ML-r2SCAN predicts that AsIn<sub>2</sub>O<sub>8</sub>V (I-4m2) (at 300 K) has a lattice thermal conductivity without isotope scattering of 4.6 W/(m·K).
ML-r2SCAN gives amorphous BSiO<sub>x</sub> (B:Si = 77:23) (remark: a learned potential made the glass) a static dielectric constant of 3.64.
ML-HSE06 + spin-orbit coupling predicts that the In<sub>0.375</sub>Ga<sub>0.625</sub>As/In<sub>0.75</sub>Al<sub>0.25</sub>As<sub>0.6875</sub>Sb<sub>0.3125</sub> heterojunction, pseudomorphic on InAs(001) (remark: this method failed a lab check) has a hole barrier from In<sub>0.375</sub>Ga<sub>0.625</sub>As into In<sub>0.75</sub>Al<sub>0.25</sub>As<sub>0.6875</sub>Sb<sub>0.3125</sub> of 0.03 eV.
ML-r2SCAN predicts that a Pd/AlGaN<sub>2</sub> (10-10) Schottky contact has an interface energy per unit area of 1.35 J m-2.
ML-r2SCAN+rVV10 predicts that a Hf<sub>5</sub>N<sub>2</sub>(31-1) slab (C2/c) has a WF of 3.78 eV.
ML-r2SCAN+rVV10 predicts that the trigonal SiO<sub>2</sub> (10-10)/PbTe (110) interface, fit 2 (remark: this method failed a lab check) has an ideal work of separation (W<sub>sep</sub>) of 1.28 J m-2.
ML-HSE06 on a learned potential's paths gives aluminum vacancy migration in AlGa<sub>2</sub>La<sub>3</sub>O<sub>9</sub> (P-3m1) (ion charge: 2, path: the easiest) a barrier height for migration of 3.17 eV.
ML-r2SCAN+rVV10 with HSE06 band edges predicts that a lithium-for-magnesium substitution (Li<sub>Mg</sub>) in Cd<sub>3</sub>Mg<sub>2</sub>Se<sub>4</sub>Te (I-4m2) (in the growth that favours it most) (remark: further charges may be stable) has a midgap formation energy of 0.24 eV.
ML-r2SCAN with hybrid band edges gives the 4H-SiC–a-Lu<sub>0.5</sub>Mg<sub>0.5</sub>O<sub>0.91</sub>N<sub>0.23</sub> interface (remark: a learned potential made the glass; this method failed a lab check) an electron barrier height of -0.31 eV.
ML-r2SCAN predicts that a Bi<sub>2</sub>HgO<sub>4</sub>(100) slab (Cmce) (from the bulk band edges) has an ionization potential of 5.46 eV.
ML-r2SCAN predicts that Mn6Fe2F (P21/m) has a predicted energy band gap of 0.00 eV.
an ML model of the study of adsorption in HSE06 (starting from r2SCAN's structures) gives a CTe<sub>2</sub>Y<sub>6</sub>(11-1) slab (P2<sub>1</sub>/c) a HSE06 ΔE<sub>ads</sub>(O) of -3.65 eV.
ML-r2SCAN gives NiCu4Pd5 (P4/mmm) an ω<sub>p</sub> of 5.41 eV.
ML-HSE06 predicts that barium on the sulfur site (Ba<sub>S</sub>) in BaPbS<sub>3</sub> (Pnma) (remark: further charges may be stable) has an ε(0/-1) − E<sub>v</sub> of 0.93 eV.
ML-r2SCAN gives an AgAsIr<sub>2</sub>La<sub>6</sub>O<sub>9</sub>P(110) slab (P4mm) a WF of 2.90 eV.
ML-r2SCAN+rVV10, without spin-orbit coupling, averaged at 300 K, over all directions gives Mn4VO5 (I4/m) an avg. m<sub>h</sub>* of 4.9 m₀.
ML-r2SCAN+rVV10 predicts that Ca (111) on top of YF<sub>3</sub> (111) (remark: this method failed a lab check) has a separation work of 0.89 J m-2.
ML-r2SCAN+U gives CaF<sub>16</sub>Ni<sub>4</sub>Pb<sub>3</sub> (C2) a hole eff. mass of 6.9 m₀.
ML-r2SCAN gives amorphous silicon aluminum oxynitride (Si<sub>0.7</sub>Al<sub>0.3</sub>O<sub>0.776</sub>N<sub>0.716</sub>) (remark: a learned potential made the glass) a static dielectric constant of 7.39.
ML-HSE06 gives Ce<sub>2</sub>O<sub>5</sub>Se<sub>2</sub>V<sub>2</sub> (P3m1) a predicted energy band gap of 0.49 eV.
ML-r2SCAN predicts that SrNiOS (P4/nmm) (remark: without LO-TO splitting) has a highest Γ-point phonon frequency of 491 cm⁻¹.
ML-r2SCAN predicts that amorphous Cr62Si21Hf17 oxide (remark: a learned potential made the glass) has a static dielectric constant of 9.8.
ML-r2SCAN predicts that a Sc/ZnTe (110) Schottky contact has an interface energy per unit area of -1.38 J m-2.
ML-HSE06 + spin-orbit coupling predicts that the GaAs<sub>0.5</sub>P<sub>0.5</sub>/GaAs<sub>0.6875</sub>Sb<sub>0.3125</sub> heterojunction, pseudomorphic on In<sub>0.625</sub>Al<sub>0.375</sub>As(001) (remark: this method failed a lab check) has an electron barrier from GaAs<sub>0.5</sub>P<sub>0.5</sub> into GaAs<sub>0.6875</sub>Sb<sub>0.3125</sub> of -0.13 eV.
ML-r2SCAN gives Co<sub>12</sub>Fe<sub>3</sub>Ru (P4/mmm) a bulk elastic modulus of 206 GPa.
ML-r2SCAN, without spin-orbit coupling, over all directions predicts that Ag<sub>2</sub>MgPtS<sub>4</sub> (P-3m1) has an electron band mass of 0.39 m₀.
ML-r2SCAN with HSE06 band edges gives aluminum on the phosphorus site (Al<sub>P</sub>) in Al<sub>2</sub>Ca<sub>3</sub>P<sub>4</sub> (C2/c) (remark: further charges may be stable) an ε(+1/0) − E<sub>v</sub> of 0.60 eV.
ML-r2SCAN predicts that a neutral vacant oxygen site (Va<sub>O</sub>) in Ba<sub>3</sub>O<sub>12</sub>PbSn<sub>4</sub> (R3m) (O-rich) has a defect formation energy of 4.26 eV.
ML-r2SCAN with HSE06 band edges gives Cr on Bi's site in BiNbO4 (P-1) (in the growth that favours it most) (remark: further charges may be stable) a midgap formation energy of 1.34 eV.
ML-r2SCAN predicts that titanium(IV) sulfate (Ti(SO<sub>4</sub>)<sub>2</sub>) (P2<sub>1</sub>/c) has an electron band mass of 4.3 m₀.
ML-G0W0 with spin-orbit coupling predicts that Ag<sub>2</sub>BInS<sub>4</sub> (I-4) has a predicted energy band gap of 2.21 eV.
an ML model of a learned potential predicts that amorphous Si78Ti10La9Sc3 oxide has a mass density ρ<sub>m</sub> of 2.63 g/cm3.